Estimated by a model fitted to DFT

- 4H-SiC (space group P63mc), Sc on Si's site next to interstitial H: surrogate HSE binding energy (positive if they attract) (Sc_Si(-1) + H_i(-1) → Sc_Si–H_i(-2)) -0.02 eV
- zinc blende GaAs (space group No. 216), nitrogen incorporated on the arsenic sublattice complexed with an interstitial manganese atom: estimated HSE binding energy (positive if they attract) (Fermi level at the conduction band's bottom) 0.35 eV
- c-Si, substitutional manganese atom complexed with a substitutional platinum atom: surrogate HSE binding energy (positive if they attract) (Mn_Si(0) + Pt_Si(-1) → Mn_Si–Pt_Si(-1)) 1.15 eV
- cubic diamond (C), interstitial copper atom complexed with an interstitial potassium atom: ML-predicted HSE binding energy (positive if they attract) (Cu_i(+1) + K_i(+1) → Cu_i–K_i(+2)) -0.74 eV
- theta-Al2O3 (space group C2/m), Hf on Al's site next to P on O's site: surrogate HSE binding energy (positive if they attract) (Hf_Al(+1) + P_O(-1) → Hf_Al–P_O(0)) 0.94 eV
- A-La$_2$O$_3$, zinc incorporated on the lanthanum sublattice complexed with the oxygen vacancy: surrogate HSE binding energy (positive if they attract) (Zn_La(-3) + v_O(-1) → Zn_La–v_O(-4)) 0.61 eV
- alpha-quartz SiO2 (space group P3221), Mg on Si's site next to Zn on Si's site: surrogate HSE binding energy (positive if they attract) (Fermi level at mid-gap) -1.12 eV
- 2H-WSe$_2$, magnesium incorporated on the tungsten sublattice complexed with the selenium vacancy: ML-predicted HSE binding energy (positive if they attract) (Mg_W(-2) + v_Se(0) → Mg_W–v_Se(-2)) 0.63 eV
- monoclinic ZrO2 (space group P21/c), Ca on Zr's site next to interstitial Cl: ML-HSE binding energy (positive if they attract) (Ca_Zr(-2) + Cl_i(-1) → Ca_Zr–Cl_i(-3)) 0.25 eV
- wurtzite GaN (space group P63mc), vacancy of N next to interstitial Li: estimated HSE binding energy (positive if they attract) (v_N(+1) + Li_i(+1) → v_N–Li_i(+2)) -0.19 eV
- monoclinic HfO$_2$, interstitial copper atom complexed with an interstitial iron atom: estimated HSE binding energy (positive if they attract) (between neutral defects) 0.54 eV
- cubic Sc2O3 (space group Ia-3), Re on Sc's site next to interstitial Ni: ML-estimated HSE binding energy (positive if they attract) (Re_Sc(+1) + Ni_i(+1) → Re_Sc–Ni_i(+2)) 0.32 eV
- 2H-MoS$_2$, beryllium incorporated on the molybdenum sublattice complexed with nitrogen incorporated on the sulfur sublattice: ML-predicted HSE binding energy (positive if they attract) (between neutral defects) 0.38 eV
- c-BN, aluminum incorporated on the boron sublattice complexed with an interstitial fluorine atom: ML-estimated HSE binding energy (positive if they attract) (Fermi level at mid-gap) 0.6 eV
- wurtzite AlN (space group No. 186), boron incorporated on the aluminum sublattice complexed with tungsten incorporated on the aluminum sublattice: surrogate HSE binding energy (positive if they attract) (Fermi level at the conduction band's bottom) 0.55 eV
- CuAu-I ordered In$_{0.5}$Ga$_{0.5}$As, silver incorporated on the gallium sublattice complexed with an interstitial fluorine atom, an ordered alloy: ML-estimated HSE binding energy (positive if they attract) (between neutral defects) 0.54 eV
- Ge-I, interstitial beryllium atom complexed with an interstitial copper atom: estimated HSE binding energy (positive if they attract) (Be_i(0) + Cu_i(+1) → Be_i–Cu_i(+1)) 0.62 eV
- zinc blende Si$_{0.5}$Ge$_{0.5}$, gold incorporated on the silicon sublattice complexed with tungsten incorporated on the silicon sublattice, an ordered alloy: estimated HSE binding energy (positive if they attract) (Au_Si(0) + W_Si(+1) → Au_Si–W_Si(+1)) 0.66 eV
- rock salt MgO, interstitial copper atom complexed with an interstitial manganese atom: surrogate HSE binding energy (positive if they attract) (Cu_i(+1) + Mn_i(+1) → Cu_i–Mn_i(+2)) 0.16 eV
- zircon-type ZrSiO$_4$, boron incorporated on the silicon sublattice complexed with tin incorporated on the silicon sublattice: estimated HSE binding energy (positive if they attract) (B_Si(-1) + Sn_Si(0) → B_Si–Sn_Si(-1)) 0.2 eV
- zinc blende GaP, indium incorporated on the gallium sublattice complexed with lanthanum incorporated on the gallium sublattice: ML-estimated HSE binding energy (positive if they attract) (Fermi level at the valence band's top) -0.03 eV
- rhombohedral perovskite LaAlO$_3$, boron incorporated on the aluminum sublattice complexed with carbon incorporated on the lanthanum sublattice: ML-predicted HSE binding energy (positive if they attract) (Fermi level at the conduction band's bottom) 0.63 eV
- tetragonal SrTiO$_3$ (space group No. 140), interstitial manganese atom complexed with an interstitial nitrogen atom: surrogate HSE binding energy (positive if they attract) (Fermi level at the host's own trapped hole's level) -0.39 eV
- bixbyite In$_2$O$_3$, lithium incorporated on the indium sublattice complexed with an interstitial chromium atom: estimated HSE binding energy (positive if they attract) (Li_In(-1) + Cr_i(+3) → Li_In–Cr_i(+2)) 3.28 eV
- InGaZnO$_4$ (space group No. 10), silver incorporated on the indium sublattice complexed with a gallium antisite on the zinc site, an ordered alloy: ML-HSE binding energy (positive if they attract) (Fermi level at the valence band's top) -0.24 eV
- HfZrO4 (space group Pc), Re on Zr's site next to Y on Hf's site, an ordered alloy: ML-estimated HSE binding energy (positive if they attract) (Re_Zr(-4) + Y_Hf(-1) → Re_Zr–Y_Hf(-5)) -0.39 eV
- zinc-blende AlAs (space group F-43m), C on As's site next to interstitial Cu: ML-HSE binding energy (positive if they attract) (C_As(-1) + Cu_i(+1) → C_As–Cu_i(0)) 0.64 eV
- anatase TiO2 (space group I41/amd), Be on Ti's site next to Nb on Ti's site: ML-predicted HSE binding energy (positive if they attract) (between neutral defects) 2.65 eV
- HfSiO$_4$ (space group No. 141), hafnium antisite on the oxygen site complexed with an interstitial copper atom: surrogate HSE binding energy (positive if they attract) (Hf_O(+6) + Cu_i(+1) → Hf_O–Cu_i(+7)) -0.79 eV
- cuprite Cu$_2$O, phosphorus incorporated on the oxygen sublattice complexed with rhenium incorporated on the copper sublattice: ML-estimated HSE binding energy (positive if they attract) (P_O(-1) + Re_Cu(+1) → P_O–Re_Cu(0)) 1.08 eV
- rutile GeO$_2$ (space group No. 136), carbon incorporated on the oxygen sublattice complexed with manganese incorporated on the germanium sublattice: surrogate HSE binding energy (positive if they attract) (C_O(+2) + Mn_Ge(+1) → C_O–Mn_Ge(+3)) 1.76 eV
- B4 ZnO, copper incorporated on the zinc sublattice complexed with selenium incorporated on the oxygen sublattice: estimated HSE binding energy (positive if they attract) (Fermi level at the valence band's top) 0.56 eV